Machine-learning estimates, not calculations

LiB3O5(210) on CaPdF6(01-12)
functional: estimated r²SCAN+rVV10
work of separation: 0.6 J/m²

Pm-3m ZrRu(110) on P-3m1 BaMg2Bi2(10-11)
functional: estimated r²SCAN+rVV10
remark: this method failed a lab check: work of separation
work of separation: 1.65 J/m²

R-3m LiPb(11-20) on Pnma MoGe2(001)
functional: estimated r²SCAN+rVV10
work of separation: 1.87 J/m²

Pd13Te3(111) on Zn(0001)
functional: estimated r²SCAN+rVV10
work of separation: 2.95 J/m²

I4/mcm TiSb2(110) on Pm-3m ScPt(110)
functional: estimated r²SCAN+rVV10
work of separation: 1.93 J/m²

CoSi2(110) on Zr2Se(100)
functional: estimated r²SCAN+rVV10
work of separation: 2.14 J/m²

Ru2B3(10-12) on PdCoO2(01-15)
functional: estimated r²SCAN+rVV10
work of separation: 4.36 J/m²

Fe(110) coating on PbF2(110) (fluorite structure)
functional: estimated r²SCAN+rVV10
remark: this method failed a lab check: a work of adhesion's change between two substrates
work of separation: 1.01 J/m²

P63/mmc Ta2AlC(0001) on R-3m LaCuO2(11-20)
functional: estimated r²SCAN+rVV10
remark: this method failed a lab check: work of separation
work of separation: 1.71 J/m²

Ti6Ge5(010) on SnSe(010) (Cmcm)
functional: estimated r²SCAN+rVV10
remark: this method failed a lab check: work of separation
work of separation: 1.09 J/m²

NbB2(10-11) on Fe2O3(0001)
functional: estimated r²SCAN+rVV10
remark: this method failed a lab check: work of separation
work of separation: 1.75 J/m²

TaIr3(100) on YIr2(110)
functional: estimated r²SCAN+rVV10
work of separation: 4.82 J/m²

LuPO4(100) on Bi2O2Te(112)
functional: estimated r²SCAN+rVV10
work of separation: 0.69 J/m²

Ta(110) on ZnAl2S4(110)
functional: estimated r²SCAN+rVV10
remark: this method failed a lab check: work of separation
work of separation: 2.18 J/m²

Ti5Al2C3(0001) on PbI2(0001)
functional: estimated r²SCAN+rVV10
remark: this method failed a lab check: work of separation
work of separation: 1.46 J/m²

Pn-3m Cu2O(111) on Pbcm CaNb2O4(010)
functional: estimated r²SCAN+rVV10
work of separation: 1.42 J/m²

Sr3Sn2O7(100) on SiGe(110)
functional: estimated r²SCAN+rVV10
work of separation: 0.88 J/m²

BaBiO3(10-1) on FeGa3(101)
functional: estimated r²SCAN+rVV10
work of separation: 2.43 J/m²

LaMg3(100) on Ir3Si4(100)
functional: estimated r²SCAN+rVV10
work of separation: 2.88 J/m²

Zr(0001) on Mo5Si3(101)
functional: estimated r²SCAN+rVV10
work of separation: 4.29 J/m²

HfPdSn(110) on CuInTe2(110)
functional: estimated r²SCAN+rVV10
work of separation: 2.04 J/m²

PtSi(011) on InN(10-10)
functional: estimated r²SCAN+rVV10
remark: this method failed a lab check: work of separation
work of separation: 2.96 J/m²

Zn(0001) on LaAlO3(11−20) (rhombohedral perovskite structure)
functional: estimated r²SCAN+rVV10
remark: this method failed a lab check: a work of adhesion's change between two substrates
work of separation: 0.79 J/m²

CoSi2(110) on SrN2O6(110)
functional: estimated r²SCAN+rVV10
remark: this method failed a lab check: work of separation
work of separation: 1.31 J/m²

Pd(111) coating on HfGeO4(112) (scheelite structure)
functional: estimated r²SCAN+rVV10
remark: this method failed a lab check: a work of adhesion's change between two substrates
work of separation: 1.6 J/m²

I-42d CuAlS2(110) on Fd-3m Gd2Ti2O7(110)
functional: estimated r²SCAN+rVV10
work of separation: 0.88 J/m²

GaGeTe(0001) on Rb2Te(111)
functional: estimated r²SCAN+rVV10
work of separation: 0.16 J/m²

Ru7B3(0001) on PtSe2(0001)
functional: estimated r²SCAN+rVV10
work of separation: 2.19 J/m²

Cs2S3(010) on NaErS2(10-14)
functional: estimated r²SCAN+rVV10
work of separation: 0.41 J/m²

SnSe(100) (Pnma) on ThCu2P2(0001)
functional: estimated r²SCAN+rVV10
work of separation: 0.68 J/m²

Cr2AlC(10-10) on ZnSe2(110)
functional: estimated r²SCAN+rVV10
remark: this method failed a lab check: work of separation
work of separation: 1.55 J/m²

LaMg(110) on hexagonal BN(0001)
functional: estimated r²SCAN+rVV10
remark: this method failed a lab check: work of separation
work of separation: 0.45 J/m²